Neural-network predictions for real and hypothetical materials (not simulated directly).

We ran ML-r2SCAN on a learned potential's paths on O vacancy diffusion in copper manganese titanium oxide (Cu₂MnTi₂O₈) [C2/m, #12] (ion charge: -2, path: the easiest) and found that its migration energy is 0.78 eV.

When Zr₂N₂Se [P3̄m1, #164] is calculated with ML-DFT-r2SCAN, the electron effective mass m* is 0.40 mₑ.

We ran ML-DFT-r2SCAN on the (1-10) surface of Zn15Hf16MoO48 [P1] and found that its E_surf is 1.40 J/m².

We ran ML-DFT-r2SCAN on the Ba-Sr compound Ba₃Sr₄ [I4/mmm, #139] and found that its predicted VBM–CBM gap is 0.00 eV.

When the (101̄3) face of yttrium hafnium zirconium oxide (Y₄Hf₄ZrO₁₆) [P6₃mc, #186] (from the bulk band edges) is calculated with ML-DFT-r2SCAN, the VBM depth below vacuum is 6.53 eV.

We ran ML-r2SCAN+rVV10 on (Zr₀.₅₄Si₀.₄₆)O₂ glass (remark: a learned potential made the glass) and found that its modulus of elasticity is 94 GPa.

When indium tin silicon oxide glass (In₀.₅Sn₀.₃₅Si₀.₁₅O₁.₇₅) is calculated with ML-r2SCAN+rVV10 (remark: a learned potential made the glass), the density is 6.13 g/cc.

When a TiTe contact to InGaP₂(001) is calculated with ML-DFT-r2SCAN, the interfacial energy is -0.10 J/m².